Approximate values from a learned model:

[ML-r2SCAN+rVV10 with HSE06 band edges] monoclinic yttrium sulfide (10-1)/cubic aluminum arsenide (110) heterointerface: hole barrier from the film into the substrate = -0.87 eV